ML-DFT (r2SCAN) predicts that AgLuF₄ [P3] has a predicted band gap of 3.06 eV.
ML-r2SCAN+rVV10 predicts that KGa₂I₇ [Fmm2] has a total (electronic + ionic) dielectric constant of 6.6.
ML-r2SCAN+rVV10 gives the NaBiSe₂ (22-1) surface [C2/c] a specific surface energy of 0.39 J/m^2.
ML-r2SCAN+rVV10 gives a-SiO₂-Li₂O (molar ratio 81.7:18.3) (remark: a learned potential made the glass) an elastic modulus of 66 GPa.
ML-r2SCAN+rVV10 gives CuCoSiS₄ [Imma] an average linear thermal expansion coefficient at 300 K of 8.2 ppm/K.
ML-hybrid DFT (HSE06) gives K on Ba's site in Ba4Ga2O7 [P21/c] (remark: further charges may be stable) a (+/0) charge transition level above the VBM of 0.45 eV.
ML-DFT (r2SCAN) gives CoRh₃Pt₂ [Cmmm] a formation energy from the elements of -0.03 eV per atom.
ML-DFT (r2SCAN) predicts that Rb₂GeAu₄O₉ [P2₁] has an effective mass of a hole (m*_h) of 6.6 m_0.
ML-r2SCAN+rVV10 predicts that a-Sb₇₁P₂₉ (remark: a learned potential made the glass) has a density of 5.51 g/cm^3.
ML-r2SCAN+rVV10 gives HgCrSe₂ [R-3m] a plasma energy of 2.10 eV.
ML-r2SCAN+rVV10 with HSE06 band edges gives the point defect P_{S} in WTcSe₂S₂ [P-6m2] (remark: further charges may be stable) a (0/−) charge transition level above the VBM of 0.13 eV.
ML-DFT (r2SCAN) predicts that Er₂Ni₂Ge₂Rh [P2] has a formation energy from the elements of -0.83 eV per atom.